Machine-learning estimates, not calculations

We ran surrogate HSE06 hybrid DFT on Si substituting for La paired with Mg substituting for La in hexagonal La2O3 (P-3m1) and found that its binding energy (positive if they attract) (Fermi level at the conduction band's bottom) is 0.19 eV.
When I substituting for N paired with Be substituting for Ga in wurtzite GaN (P63mc) is calculated with ML-estimated HSE06 hybrid DFT, the binding energy (positive if they attract) (Be_Ga(-1) + I_N(+2) → Be_Ga–I_N(+1)) is 2.22 eV.
We ran estimated HSE06 hybrid DFT on Ge on Hf's site next to a vacancy of Zr in HfZrO4 (Pc) (an ordered alloy) and found that its binding energy (positive if they attract) (Ge_Hf(0) + v_Zr(-1) → Ge_Hf–v_Zr(-1)) is 0.6 eV.
When interstitial Co next to interstitial Co in diamond cubic Si (Fd-3m) is calculated with surrogate HSE06 hybrid DFT, the binding energy (positive if they attract) (Co_i(0) + Co_i(0) → Co_i–Co_i(0)) is 0.52 eV.
We ran ML-HSE06 hybrid DFT on Mg substituting for Si paired with B substituting for C in 4H-SiC and found that its binding energy (positive if they attract) (Fermi level at mid-gap) is -0.16 eV.
We ran ML-estimated HSE06 hybrid DFT on a substitutional Zn impurity paired with a substitutional Sn impurity in Ge-I and found that its binding energy (positive if they attract) (Sn_Ge(0) + Zn_Ge(-2) + h⁺ → Sn_Ge–Zn_Ge(-1)) is 0.1 eV.
We ran ML-predicted HSE06 hybrid DFT on Sr substituting for Hf paired with Cu substituting for Hf in baddeleyite-type HfO2 and found that its binding energy (positive if they attract) (Cu_Hf(-1) + Sr_Hf(0) → Cu_Hf–Sr_Hf(-1)) is 1.65 eV.
We ran surrogate HSE06 hybrid DFT on Al on Zr's site next to W on Zr's site in monoclinic ZrO2 (P21/c) and found that its binding energy (positive if they attract) (Al_Zr(-1) + W_Zr(+1) → Al_Zr–W_Zr(0)) is 0.41 eV.